Estimated by a model fitted to DFT

When Zn substituting for In paired with a Cu interstitial in bixbyite In2O3 is calculated with ML-HSE06 (remark: shallow levels aren't counted), the energy of the +1/0 transition above the valence band top is 2.04 eV.

We ran ML-r2SCAN on interstitially diffusing Pd in charge state +3 in ZnS [F-43m] (zinc-blende) and found that its migration barrier is 0.88 eV.

When the 1NN complex of Re substituting for Al with Fe occupying one La site in rhombohedral LaAlO3 is calculated with ML-estimated HSE06, the fixed-charge binding energy for Fe_La(0) + Re_Al(+3) → Fe_La–Re_Al(+3) is 0.49 eV.

When H atom at an interstitial site, q = +1 in α-quartz SiO2 is calculated with estimated r2SCAN, the kinetic barrier to long-range diffusion is 0.47 eV.